Surrogate-model predictions

{"compound": "β-Ga2O3", "space_group": "C2/m", "system": "Li at a site normally held by Ga and interstitial C on neighbouring sites", "method": "ML-HSE06", "binding energy (attraction positive) for Li_Ga(+1) + C_i(+2) → Li_Ga–C_i(+3) [eV]": 2.17}
{"compound": "α-Al2O3", "space_group": "R-3c", "system": "O_Al-Cu_i complex", "method": "ML-estimated HSE06", "remark": "shallow levels aren't counted", "transition level above valence band (+3/+2) [eV]": 1.63}
{"compound": "InP", "space_group": "F-43m", "system": "Ru interstitial in charge state +4, zinc-blende", "method": "ML-predicted HSE06", "long-range migration barrier [eV]": 2.05}
{"compound": "MoS2", "space_group": "P63/mmc", "system": "O_int^-2, bulk 2H", "method": "estimated r2SCAN", "hopping barrier for long-range diffusion [eV]": 1.54}